Predictions of a model fitted to DFT for possibly hypothetical materials.

We ran ML-r²SCAN+rVV10 on a neutral O vacancy in Mn2O2(SeO3) (P42/mmc) (O-rich) and found that its formation energy is 1.95 eV.
We ran ML-r²SCAN+rVV10 with HSE06 band edges on the tetragonal BaSe₃ (001)/hexagonal ZnS (0001)A [4H polytype] heterointerface and found that its valence offset (film less substrate) is 0.56 eV.
We ran ML-r²SCAN on an isolated Ca solute atom in body-centered cubic V and found that its heat of solution from its element is 3.44 eV.
When Pd in Al at 800 K is calculated with ML-r²SCAN, the free energy of segregation to grain boundaries is -0.37 eV.
When NiPdF₄ (P2/c, No. 13) is calculated with ML-r²SCAN+U, the predicted band gap is 1.74 eV.
When Gd₇Ag₁₁Sb₅S₂₃ (Pm, No. 6) is calculated with ML-r²SCAN, the shear modulus is 20.6 GPa.
When the (001) facet of Na₃NiSi₃ (Cmcm, No. 63) is calculated with ML-r²SCAN, the work function is 2.74 eV.
We ran ML-r²SCAN on Hf₂Sn₂SO₇ (P321, No. 150) (remark: without LO-TO splitting) and found that its highest zone-center phonon frequency is 801 cm⁻¹.
We ran ML-r²SCAN on amorphous SiO₂/HfO₂ with a mixed-oxide dipole layer (75% Ag, 25% Ca) (remark: a learned potential made the glass; this method failed a lab check; the HfO2 is largely crystalline) and found that its threshold shift is -0.977 V.
When Li2S2 (P63/mmc) (at 300 K) is calculated with ML-r²SCAN, the isotopically pure lattice thermal conductivity is 2.61 W/(m K).
We ran ML-r²SCAN on Ag₂NiPt₃S₈ (P2/m, No. 10) and found that its mean electron effective mass is 0.53 electron masses.
When ScTi₃PbSe₇S₂ (Cm, No. 8) is calculated with ML-r²SCAN+rVV10, the predicted band gap is 0.00 eV.